ML-HSE06 gives triclinic Si2SnPd3Se9 [P1] a predicted band gap of 1.4 eV. ML-DD-RSH-CAM with spin-orbit coupling predicts that Ba4Ca2Nb2O11 [P1] has a predicted band gap of 5.9 eV. ML-HSE06 gives monoclinic HgMg2S3 [Cc] a predicted band gap of 2.9 eV. ML-HSE06 predicts that tetragonal Pa5Tl4O15 [P4/mmm] has a predicted band gap of 0.0 eV. ML-GW (G₀W₀@r2SCAN) gives monoclinic C9H16O3 [P2_1] a predicted band gap of 8.7 eV. an ML model of an optimally tuned hybrid with spin-orbit coupling predicts that orthorhombic VK2SbSe2S3 [Pnma] has a predicted band gap of 2.9 eV. ML-HSE06 predicts that orthorhombic SnBeC2O6 [C222_1] has a predicted band gap of 5.2 eV. ML-HSE06 gives monoclinic V8NbSn2GdO28 [P2_1/c] a predicted band gap of 4.1 eV. ML-HSE06 gives monoclinic ZnAg6GeSi2Te2Se8 [C2] a predicted band gap of 1.3 eV. ML-HSE06 gives tetragonal DySbO4 [I4_1/amd] (remark: 4f levels left out) a predicted band gap of 4.4 eV. ML-HSE06 gives monoclinic AuPF6 [C2/c] a predicted band gap of 4.3 eV. ML-HSE06 gives O15H24CrIn3 [R3] a predicted band gap of 4.6 eV.